Approximate values: calculated results with some random noise added.

For a substitutional F impurity at the O site paired with a substitutional Zr impurity at the Y site in C-type yttrium oxide, the approximate HSE06 transition level ε(+1/+2) measured from the VBM is about 4.6 eV.
Result for Al migration by the vacancy mechanism in HfO2 (P21/c, monoclinic, on Hf's site, paired with a vacancy of Hf, charge -5) (remark: The guest and the vacancy have formal charges of one sign, so they may repel, and be kept together only by the definition), approximate HSE06 level, maximum saddle-point energy of jumps in which the solute moves: 0.97 eV.
As for MoS2/MgPSe3 bilayer (remark: this method failed a lab check: barrier for holes), the valence band lineup (bottom layer measured from the top layer) with approximate r2SCAN+rVV10 with HSE06 band edges comes out at about -0.6 eV.
Modelling Bi2Te2S/MoO3 bilayer (remark: unreliable, as it has next to no gap; this method failed a lab check: barrier for holes) with approximate r2SCAN+rVV10 with HSE06 band edges, one finds that the valence band lineup (bottom layer measured from the top layer) is about -2.3 eV.
Next is vacancy-mediated S diffusion on the P sublattice in zinc-blende gallium phosphide (q=+2) (remark: The guest and the vacancy have formal charges of one sign, so they may repel, and be kept together only by the definition), where approximate HSE06 puts the energy barrier for three-dimensional migration at 2.81 eV.
[approximate dielectric-dependent hybrid with spin–orbit coupling] The conduction band lineup (second layer measured from the first layer) for BiScO3/SrSnO3 grown on BiScO3(001) (remark: this method failed a lab check: barrier for electrons) is about -0.44 eV.
In this work, the energy to transfer the dopant from the GaN interior to the interface for S replacing N at the interface between In0.25Ga0.75N and the GaN(0001) substrate (sheet concentration of 2.85×10¹⁴ atoms/cm²) at the approximate HSE06 level is -0.5 eV.
Using approximate r²SCAN, we find that the vacancy–solute binding energy (positive values indicate attraction) for Sn migration by the vacancy mechanism in Al (Fm-3m, fcc, on Al's site, paired with a vacancy of Al) is 0.3 eV.
With the approximate HSE06 functional, the E_bind for (F_O-N_O)^{•} formed from F_O^{•} + N_O^{×} (positive if bound) for F on O's site next to N on O's site in alpha-Al2O3 (R-3c) works out to about 0.2 eV.
The valence band lineup (film measured from the substrate) for the Cu2ZnGeTe4(001)/LaCuOSe(100) interface, according to approximate r2SCAN+rVV10 with HSE06 band edges, is about 0.9 eV.
The approximate HSE06 (VASP, unrelaxed) data give the change in electron Schottky barrier height for indium incorporated in the film on the Si site surrounded by 3 Ti and 3 Si atoms (site 1) in wide sample 5 of silicon contacted with amorphous Ti0.50Si0.50 as 0.0 eV.
Q: What is the approximate HSE06 metastable transition level ε(−2/−1) measured down from the CBM for Mg on Hf's site next to Sr on Hf's site in monoclinic HfO2 (P21/c) (remark: the host may rearrange around Mg_Hf–Sr_Hf(-2))? A: about 4.8 eV.
